Neither calculated nor measured, every value below is a machine-learned model's estimate of what the named method would find. Some random noise has been added.

The pair binding energy that ML-HSE06 assigns to a vacancy on the Ge sublattice next to Ru substituting for Ge in GeO2 (P42/mnm) (remark: all defects neutral) is 2.9 eV.
Density functional theory with ML-r2SCAN puts the bulk-to-interface transfer energy (dopant energy at the best interface site minus that in the semiconductor) for one Ge atom in place of a host Si atom at the buried interface of IrSn-covered Si(001) (remark: an idealized interface) at 0.00 eV.
As for a layer of Cd(0001) on a substrate of V-ended cubic perovskite-type SrVO3(001) with an amount of Cl equivalent to 1.06 ML sandwiched between them (remark: this method has passed no lab check, and failed one on pairs that react), the interfacial work of separation with ML-r2SCAN+rVV10 comes out at 1.0 J/m2.
Within the ML-HSE06 approximation, the pairing energy (isolated neutral defects minus neutral pair, positive if bound) for P occupying one Te site with one Pd atom in an interstitial position as its nearest neighbour in ZnTe takes the value 1.8 eV.
For the Pt interstitial placed at the Au-on-SiGe(001) interface (remark: an idealized interface), ML-r2SCAN gives the segregation energy (final minus initial energy as the dopant leaves the semiconductor interior for the best interface site) as about -1.21 eV.
The predicted dopant segregation energy (best interface site relative to the semiconductor interior, negative if the interface is preferred) for S at a site normally held by Si where Hf3Si2 meets Si(001) (remark: an idealized interface), using ML-r2SCAN, is -3.0 eV.
We report the ML-r2SCAN relaxed separation work (lower of the values for leaving the impurity on the film or on the substrate) for the Cd(0001)/polar orthorhombic hafnia-type HfO2(110) junction incorporating a sheet density of 6.2e14 F atoms per cm² (remark: not checked against measurements) as 1.81 J/m².
The ML-HSE06 number for the complex binding energy (sum of the two neutral formation energies minus that of the neutral pair) of the La-on-Ti substitution adjacent to the Ru-on-Ti substitution in anatase TiO2 is 0.8 eV.
For the 1NN complex of one Mn atom in an interstitial position with Br on the Ge sublattice in SiGe (F-43m), the association energy (energy released on pairing, with all species neutral) expected from ML-HSE06 is about 1.9 eV.
In the ML-HSE06 description of the Mo_i defect attached to a vacancy whose nearest neighbours include four Ge in Si, the trap binding energy (last interstitial only, all species neutral, positive if trapped) is 2.82 eV.
Question: For the Ru(0001)/LiAlO2(100) (γ-LiAlO2 structure) interface after the addition of C at 13.5 atoms per nm² (remark: not checked against measurements), what is the film-substrate work of separation (including relaxation, with the impurity remaining on the surface where it is more stable) in ML-r2SCAN? Answer: about 0.2 J/m².
ML-r2SCAN puts the interface segregation energy (referenced to the dopant inside the semiconductor, negative if the best interface site attracts it) for a single Te atom replacing Si at the interface between TiN and Si(001) (remark: an idealized interface) at -2.6 eV.
